Surrogate-model predictions

HfZrO4 (Pc), In on Hf's site next to Mg on Hf's site, an ordered alloy / surrogate HSE (remark: shallow levels aren't counted) / transition level above valence band (0/-1): 0.97 eV